Calculated results with some random noise added

- diamond cubic Si in Fd-3m, B_Si-Li_i complex: approximate HSE06 binding energy (positive if they attract) (B_Si(-1) + Li_i(+1) → B_Si–Li_i(0)) 0.2 eV
- monoclinic HfO2 in P21/c, barium in place of one hafnium atom next to barium at a hafnium site: approximate HSE06 (remark: the host may rearrange around Ba_Hf(0)) binding energy (positive if they attract) (Ba_Hf(0) + Ba_Hf(0) → Ba_Hf–Ba_Hf(0)) 1.68 eV
- bulk 2H-WSe2, P(i)(+1): approximate r2SCAN (remark: r2SCAN's barrier changed by +0.12 eV from the smaller supercell to the larger, so it may not be converged in the cell's size; At the lowest form or the saddle a carrier is only weakly bound, and spreads over much of the supercell) energy barrier for diffusion (excluding formation) (within the (0 0 1) plane) 1.39 eV
- bulk 2H-MoS2, 1NN complex of an extra H atom between lattice sites with substitutional F on the S site: approximate HSE06 binding energy (positive if they attract) (between neutral defects) 0.91 eV